## monoclinic HgLu₂O₄ [C2/m, no. 12]
ML-r²SCAN results
mean electron effective mass: 0.99 electron masses

## PbTiO₃/Ba₀.₅Pb₀.₅Sn₀.₂₅Ti₀.₇₅O₃, strained to PbSnO₃ (001)
an ML model of a dielectric-dependent hybrid + spin-orbit coupling results
remark: this method failed a lab check
electron barrier from the first layer into the second: -0.05 eV